Estimates, from a fitted model

compound | ML-estimated bandgap [eV]
CsN0.2Hg0.8I3 = 2.01
SrCu3Pb4O12 = 0.98
Hg3Te2IH = 1.41
Ge0.21Sn0.79Se = 0.90
NaZn2GaO4 [Pmn21] = 3.66
Cs3Sb0.44Bi1.56Cl9 = 2.93
Ge6H3OBr3 = 2.38
K2CaO2 = 4.39
BBi (boron bismuthide) = 0.75
RbGd2Ag3Se5 = 1.70
Ni3GeSe5 = 0.66
Cs1.96Rb0.04KBiCl6 = 3.32
Rb3LuSi3O9 = 6.59
TiAg0.02Cu1.98Te3 [C2/m] = 0.30
Eu14Ta4Sb6O15 = 0.69
B0.05Bi1.95YO4Cl = 2.49
NiP3Cl2 = 1.17
Na2S0.2W0.8O3 = 4.12
Zn0.7Mn0.3S = 3.41
LiBiBaSe3 = 1.08
Sn0.2Tl0.8In2AuC4 = 1.38
Sr6V2O11 = 3.06
Na7NbAs4 = 1.27
EuH2NO5 = 3.43
AgCu2.7K0.3TiSe4 = 1.42
Rb2NaBiCl6 = 3.19
Ta2Mn2Zn2O9 = 3.19
Ca0.4Cd0.6CO3 = 5.24
Na0.2K0.8AlSe2 = 3.33
LiSm0.9Gd0.1GeTe4 = 0.71
CdCoP2O7 = 3.88
YbTmO3 = 4.45